Properties predicted by machine learning for known or invented materials (not first-principles results).

ML-PBEsol + spin-orbit coupling gives Sc3SbTe2 (C2/c) a phonon-limited resistivity at 300 K of 30 μΩ cm.

ML-r²SCAN predicts that TiPd5Se (P4/mmm) has a phonon-limited resistivity at 300 K of 57 μΩ cm.

ML-r²SCAN gives LiCaNi2Ge2 (P-3m1) a phonon-limited resistivity at 300 K of 15 μΩ cm.

ML-r²SCAN predicts that Co3Se4 (Fd-3m) has a phonon-limited resistivity at 300 K of 51 μΩ cm.

ML-r²SCAN gives TiNiRhSi3 (I4/mmm) a phonon-limited resistivity at 300 K of 54 μΩ cm.

ML-GGA-PBEsol gives Be3Al7Sn7N13 (P63mc) a phonon-limited resistivity at 300 K of 23 μΩ cm.

ML-GGA-PBEsol predicts that Ti2Pd2Au (Cmcm) has a phonon-limited resistivity at 300 K of 40 μΩ cm.

ML-r²SCAN gives CaMn4Fe3Ge2C (Fd-3m) a phonon-limited resistivity at 300 K of 110 μΩ cm.

ML-r²SCAN gives BAl3 (I4/mmm) a phonon-limited resistivity at 300 K of 7 μΩ cm.

ML-GGA-PBEsol gives BaCrO3 (Pm-3m) a phonon-limited resistivity at 300 K of 53 μΩ cm.

ML-r²SCAN gives VMoPt2 (Cmmm) a phonon-limited resistivity at 300 K of 16 μΩ cm.

ML-GGA-PBEsol predicts that BaW4O12 (Im-3m) has a phonon-limited resistivity at 300 K of 11 μΩ cm.

ML-r²SCAN gives SrNbInSbO6 (P3m1) a phonon-limited resistivity at 300 K of 67 μΩ cm.

ML-r²SCAN gives Sc3Ni2Si3 (Cmcm) a phonon-limited resistivity at 300 K of 38 μΩ cm.

ML-r²SCAN predicts that Sn3PtCu2Al3 (P-62m) has a phonon-limited resistivity at 300 K of 16 μΩ cm.

ML-GGA-PBEsol gives YTiZnCuAu3 (P-4m2) a phonon-limited resistivity at 300 K of 51 μΩ cm.